body-centered cubic Pd, Si in dilute solid solution by ML-DFT (r2SCAN) → impurity solution energy relative to its pure element -1.90 eV
Ru (space group P6₃/mmc), In in dilute solid solution by ML-DFT (r2SCAN) → impurity solution energy relative to its pure element 1.22 eV
Fe (space group Pm-3n), dilute Zr solute by ML-DFT (r2SCAN) → impurity solution energy relative to its pure element 0.63 eV
Ir (space group P6₃/mmc), Sn in dilute solid solution by ML-DFT (r2SCAN) → impurity solution energy relative to its pure element 0.66 eV
Ag (space group P6₃/mmc), Zn in dilute solid solution by ML-DFT (r2SCAN) → impurity solution energy relative to its pure element -0.05 eV
body-centered cubic Nb, Mn in dilute solid solution by ML-DFT (r2SCAN) → impurity solution energy relative to its pure element 0.19 eV
Cd (space group Im3̄m), Rh in dilute solid solution by ML-DFT (r2SCAN) → impurity solution energy relative to its pure element 0.05 eV
Ti (space group P63/mmc), dilute Hf solute by ML-DFT (r2SCAN) → impurity solution energy relative to its pure element 0.19 eV